Values estimated by a neural network for real and hypothetical materials (not first-principles results).

When CrPt2Au (space group R-3m) is calculated with ML-r²SCAN, the Im ε_inter at ħω = 2 eV is 21.2.
When La4Rh5Ga (space group P4/mmm) is calculated with ML-r²SCAN, the Im ε_inter at ħω = 2 eV is 17.6.
When Hf₂AlGa₅ (space group Cmmm) is calculated with ML-r²SCAN, the Im ε_inter at ħω = 2 eV is 24.9.
When Ba9Sn3N2 (space group P-3m1) is calculated with ML-r²SCAN, the Im ε_inter at ħω = 2 eV is 13.4.
When SrAu₂In₂ (space group P4/nmm) is calculated with ML-r²SCAN, the Im ε_inter at ħω = 2 eV is 14.5.
When LaMn₂Pd₃ (space group P6/mmm) is calculated with ML-r²SCAN, the Im ε_inter at ħω = 2 eV is 19.9.
When Y₆RhGe₅ (space group Immm) is calculated with ML-r²SCAN, the Im ε_inter at ħω = 2 eV is 17.0.
We ran ML-r²SCAN on V₂RuCu (space group F-43m) and found that its Im ε_inter at ħω = 2 eV is 34.9.
We ran ML-r²SCAN on Sc₄PtPd₃ (space group P4/mmm) and found that its Im ε_inter at ħω = 2 eV is 5.17.
When Y₈Hf₂Zn₃Se₂S₈ (space group P2/m) is calculated with ML-r²SCAN, the Im ε_inter at ħω = 2 eV is 8.0.
When Sc₃Ni₆Sn₅ (space group Immm) is calculated with ML-r²SCAN, the Im ε_inter at ħω = 2 eV is 15.4.
We ran ML-r²SCAN on Ga₂Ir₂Sn (space group P4/mbm) and found that its Im ε_inter at ħω = 2 eV is 17.6.
When CoNiSiP (space group P4/nmm) is calculated with ML-r²SCAN, the Im ε_inter at ħω = 2 eV is 18.9.
When ScNb2Ge2 (space group P4/mbm) is calculated with ML-r²SCAN, the Im ε_inter at ħω = 2 eV is 21.3.
We ran ML-r²SCAN on Mo3RhB3 (space group Cmcm) and found that its Im ε_inter at ħω = 2 eV is 29.8.
We ran ML-r²SCAN on MgAl3 (space group R3) and found that its Im ε_inter at ħω = 2 eV is 20.7.
We ran ML-r²SCAN on Ba₁₆Al₈Zn₄₈Cu₇Pd (space group C2/m) and found that its Im ε_inter at ħω = 2 eV is 21.3.
We ran ML-r²SCAN on Y3CuGa3Ge2 (space group P-62m) and found that its Im ε_inter at ħω = 2 eV is 25.4.
When Sc₄PtZn₃ (space group P4/mmm) is calculated with ML-r²SCAN, the Im ε_inter at ħω = 2 eV is 13.9.
When TiCrSi4Pt5W2 (space group Imm2) is calculated with ML-r²SCAN, the Im ε_inter at ħω = 2 eV is 23.4.
When Mg12Sc6In2AgRh3 (space group Pmmn) is calculated with ML-r²SCAN, the Im ε_inter at ħω = 2 eV is 16.6.
We ran ML-r²SCAN on Y₄Sc₂B₃Pt₁₅ (space group Cc) and found that its Im ε_inter at ħω = 2 eV is 24.6.
When V₆WMg (space group C2/c) is calculated with ML-r²SCAN, the Im ε_inter at ħω = 2 eV is 24.5.
When La3Ru (space group Pnma) is calculated with ML-r²SCAN, the Im ε_inter at ħω = 2 eV is 22.1.